Rough figures, taken from calculations and perturbed at random

HfSiO4 (space group I41/amd), interstitially diffusing Cl [+1], zircon-type by approximate HSE06 (remark: The lowest form's or the saddle's largest moves, in the smaller cell and then in HSE06, add up to over 0.8 Å, so HSE06's value is less sure) => long-range migration barrier (along [0 0 1]) 0.2 eV
ZnSe (space group F-43m), Br in interstitial configuration in charge state +1, zinc-blende by approximate r2SCAN => migration barrier (in all three dimensions) 0.8 eV
anatase TiO2, interstitial Mn atoms in the +3 charge state, unpaired electrons: 4 by approximate r2SCAN => migration barrier (in all three dimensions) 0.98 eV
WS2, Si interstitial in charge state 0, bulk 2H by approximate HSE06 => migration energy (within the (0 0 1) plane) 0.2 eV
InP, mobile interstitial Al carrying total charge +3, zinc-blende by approximate r2SCAN => long-range migration barrier (in all three dimensions) 1.62 eV
Sc2O3 (space group Ia-3), migration of interstitial Zr, bixbyite, charge +4 by approximate HSE06 => hopping barrier for long-range diffusion (in all three dimensions) 2.42 eV
La2O3 (space group P-3m1), interstitial Ar atom with charge 0, hexagonal by approximate HSE06 => long-range migration barrier (within the (0 0 1) plane) 0.6 eV
Y2O3 (space group Ia-3), interstitial Hf carrying total charge +2, bixbyite by approximate r2SCAN => diffusion barrier (in all three dimensions) 1.75 eV
ZnTe, 0 state of Ru on interstitial sites, zinc-blende, unpaired electrons: 2 by approximate r2SCAN (remark: The search reached its limit of time before it had tried every likely hop, so a lower path is likelier than usual) => activation energy for migration (in all three dimensions) 1.06 eV
fluorite CaF2, substitutional Ni on the Ca sublattice diffusing with a Ca vacancy [-2], unpaired electrons: 2 by approximate r2SCAN => activation energy for migration (in all three dimensions) 1.43 eV
GaSb, interstitial Fe with charge +1, zinc-blende, unpaired electrons: 3 by approximate r2SCAN (remark: The search reached its limit of time before it had tried every likely hop, so a lower path is likelier than usual; The lowest form's or the saddle's largest moves, in the smaller cell and then in HSE06, add up to over 0.8 Å, so HSE06's value is less sure) => migration barrier (in all three dimensions) 0.31 eV
HfO2, Ta on interstitial sites in the +2 charge state, polar orthorhombic, unpaired electrons: 1 by approximate r2SCAN (remark: r2SCAN's barrier changed by +0.33 eV from the smaller supercell to the larger, so it may not be converged in the cell's size) => migration barrier (along [0 0 1]) 2.5 eV
ZrSiO4, H(i) carrying total charge +1, zircon-type by approximate r2SCAN => migration energy (along [0 0 1]) 0.03 eV
YOF, Ni on interstitial sites carrying total charge +2, rhombohedral, unpaired electrons: 2 by approximate r2SCAN (remark: In r2SCAN the search met a form with two or more host atoms on other elements' sites, 2.5 eV under the path's top) => long-range migration barrier (within the (0 0 1) plane) 2.86 eV
Al (space group Fm-3m), F migration by the interstitial mechanism, fcc by approximate r2SCAN => hopping barrier for long-range diffusion (in all three dimensions) 0.37 eV
GeO2 (space group P42/mnm), Cu interstitial, q = +1, rutile by approximate r2SCAN => migration barrier (along [0 0 1]) 0.28 eV
LiTaO3, Sb on interstitial sites in the +3 charge state, rhombohedral by approximate r2SCAN => energy barrier for diffusion (excluding formation) (within the (0 0 1) plane) 4.32 eV
rock-salt MgO, interstitial He atom in the 0 charge state by approximate r2SCAN => migration barrier (in all three dimensions) 0.65 eV
monoclinic ZrO2, +3 state of interstitial Fe atoms, unpaired electrons: 3 by approximate r2SCAN (remark: If the spin changes on the way, to 5 unpaired electrons, the barrier in r2SCAN could be as low as 2.87 eV; If the spin changes on the way, to 5 unpaired electrons, the barrier in HSE06 could be as low as 2.59 eV) => hopping barrier for long-range diffusion (along [1 0 1]) 3.41 eV